We used a machine-learned model to estimate what the named method would give for every value below; these are not calculations or measurements. Some random noise has been added.

We report the ML-r2SCAN solute segregation energy (energy with the dopant at its preferred interface site less that with it in the semiconductor) for PdIn on Ge(001) with the Cr interstitial at the interface (remark: an idealized interface) as about -2.1 eV.
For substitutional Al on the Zn site adjacent to the Hf interstitial in InGaZnO4, we find the ML-HSE06 neutral binding energy (referenced to the two isolated neutral defects, positive if pairing is favoured) to be -0.2 eV.
The table lists the ML-HSE06 neutral-pair binding energy (positive when the pair is more stable than its separate neutral parts) for the nearest-neighbour pair of Cu substituting for Si and the Be-on-Si substitution in SiGe, ordered as zinc blende (the real alloy is random) as about 0.6 eV.
The entry for the vacancy-centred Ga3V cluster in Si (Fd-3m) after capturing an interstitial Pt atom (remark: all defects neutral) records the ML-HSE06 binding energy of the added interstitial as 3.18 eV.
As for substitutional Bi on the Si site at the CaGe (CrB type)/SiGe(001) interface (remark: an idealized interface), the interfacial dopant segregation energy with ML-r2SCAN comes out at about -1.0 eV.
The ML-r2SCAN functional places the interfacial segregation energy for the Li/Ge(111) heterointerface hosting Sn on the Ge sublattice (remark: an idealized interface) at about -0.42 eV.
We report the ML-HSE06 defect binding energy (pair and separate parts all uncharged, positive means bound) for a single N interstitial immediately neighbouring Ni occupying one Ge site in germanium as 1.22 eV.
This section concerns an interstitial vanadium atom trapped by a monovacancy with one In substituted in its first shell in Ge, whose attachment energy (one extra neutral interstitial joining a neutral cluster, positive if bound) in ML-HSE06 is 2.5 eV.
Density functional theory with ML-HSE06 puts the pair binding energy (energy of the isolated neutral defects minus that of the neutral pair) for a single Sb atom replacing Ge immediately neighbouring Sc substituting for Si in SiGe at 1.7 eV.
If ML-HSE06 is used for ZnO (P63mc) containing substitutional Cr on the Zn site and the Cl_O substitutional defect as nearest neighbours, the resulting binding energy (drop in energy from two distant neutral defects to one neutral pair) is 0.4 eV.
According to ML-HSE06, the neutral-state binding energy for a pair of adjacent defects in zinc-blende CdTe comprising one Re atom in place of a host Cd atom and interstitial Na equals 0.6 eV.
For substitutional Co on the Si site next to F substituting for Si in silicon, the association energy (energy released on pairing, with all species neutral) at the ML-HSE06 level of theory is 2.3 eV.
Density functional theory with ML-HSE06 puts the binding energy (neutral pair relative to its separate neutral parts, positive if bound) for the Al_i defect immediately neighbouring Al substituting for Si in Si (Fd-3m) at 1.7 eV.
The table lists the ML-r2SCAN best-site segregation energy for In on a host lattice site at the interface that Ge(001) forms with GdSi (remark: an idealized interface) as -1.1 eV.
Modelling SiGe (F-43m) containing a single Mg atom replacing Si and a single F interstitial as nearest neighbours (remark: all defects neutral) with ML-HSE06, one finds that the defect-pair binding energy is 1.57 eV.
Estimated interface segregation energy (referenced to the dopant inside the semiconductor, negative if the best interface site attracts it) for the amorphous HfSiO4/Si(001) interface with Li at an interstitial site (remark: an idealized interface; a learned potential made the glass) (ML-r2SCAN): about -1.5 eV.
